glassy 39.9Ta2O5-60.1SiO2 (mol%) was studied in ML-r2SCAN+rVV10 (remark: a learned potential made the glass), where its Young's modulus (Y) equals 76 GPa.
glassy 75.8SiO2-13.7La2O3-10.6Al2O3 (mol%) was studied in ML-r2SCAN+rVV10 (remark: a learned potential made the glass), where its Young's modulus (Y) equals 74 GPa.
glassy Si15As5Se68B12 was studied in ML-r2SCAN+rVV10 (remark: a learned potential made the glass), where its Young's modulus (Y) equals 13.5 GPa.
Within ML-r2SCAN+rVV10, glassy 47.2Ta2O5-38Nb2O5-14.8HfO2 (mol%) (remark: a learned potential made the glass) is found to have a Young's modulus (Y) of 81 GPa.
glassy Zr14Se68Te18 was studied in ML-r2SCAN+rVV10 (remark: a learned potential made the glass), where its Young's modulus (Y) equals 20.0 GPa.
Within ML-r²SCAN, amorphous Si67Al26Ni7 (remark: a learned potential made the glass; the modulus is about 15% above a fully relaxed glass's) is found to have a Young's modulus (Y) of 103 GPa.
amorphous Sn39In29Au19W13 oxide was studied in ML-r2SCAN+rVV10 (remark: a learned potential made the glass), where its Young's modulus (Y) equals 93 GPa.
Within ML-r2SCAN+rVV10, glassy 57.6SiO2-29.4MgO-13Al2O3 (mol%) (remark: a learned potential made the glass) is found to have a Young's modulus (Y) of 92 GPa.
Within ML-r2SCAN+rVV10, glassy Sb34P11As18Te37 (remark: a learned potential made the glass) is found to have a Young's modulus (Y) of 24.7 GPa.
Within ML-r2SCAN+rVV10, glassy Sb31Ge14Se55 (remark: a learned potential made the glass) is found to have a Young's modulus (Y) of 20.2 GPa.
Within ML-r2SCAN+rVV10, amorphous Ag26Se65Sc9 (remark: a learned potential made the glass) is found to have a Young's modulus (Y) of 32.5 GPa.
Within ML-r2SCAN+rVV10, glassy 38SnO2-34ZnO-17PbO-11HfO2 (mol%) (remark: a learned potential made the glass) is found to have a Young's modulus (Y) of 92 GPa.
amorphous Si56Al32Zn12 oxide was studied in ML-r2SCAN+rVV10 (remark: a learned potential made the glass), where its Young's modulus (Y) equals 80 GPa.
amorphous Zn51Hf34B15 oxide was studied in ML-r2SCAN+rVV10 (remark: a learned potential made the glass), where its Young's modulus (Y) equals 105 GPa.
Within ML-r2SCAN+rVV10, glassy Ti0.75B0.25O1.141N0.489 (remark: a learned potential made the glass) is found to have a Young's modulus (Y) of 136 GPa.
glassy Sb19Sn23S35Ca23 was studied in ML-r2SCAN+rVV10 (remark: a learned potential made the glass), where its Young's modulus (Y) equals 35.0 GPa.
melt-quenched amorphous Co68Fe14P18 was studied in ML-r²SCAN (remark: a learned potential made the glass; the modulus is about 15% above a fully relaxed glass's), where its Young's modulus (Y) equals 160 GPa.
melt-quenched amorphous Co32Fe32Ta14Nb22 was studied in ML-r²SCAN (remark: a learned potential made the glass; the modulus is about 15% above a fully relaxed glass's), where its Young's modulus (Y) equals 146 GPa.
Within ML-r2SCAN+rVV10, amorphous Si43Ba42Pd15 oxynitride with 40% N (remark: a learned potential made the glass) is found to have a Young's modulus (Y) of 65 GPa.
melt-quenched amorphous Ni82Fe15Ta3 was studied in ML-r²SCAN (remark: a learned potential made the glass; the modulus is about 15% above a fully relaxed glass's), where its Young's modulus (Y) equals 136 GPa.
glassy Ag11Te89 was studied in ML-r2SCAN+rVV10 (remark: a learned potential made the glass), where its Young's modulus (Y) equals 24.6 GPa.
Within ML-r2SCAN+rVV10, glassy 67SiO2-33GeO2 (mol%) (remark: a learned potential made the glass) is found to have a Young's modulus (Y) of 60 GPa.
Within ML-r2SCAN+rVV10, glassy Sb22Ge28Se50 (remark: a learned potential made the glass) is found to have a Young's modulus (Y) of 24.8 GPa.
glassy 33.1Al2O3-56.1HfO2-10.8Y2O3 (mol%) was studied in ML-r2SCAN+rVV10 (remark: a learned potential made the glass), where its Young's modulus (Y) equals 144 GPa.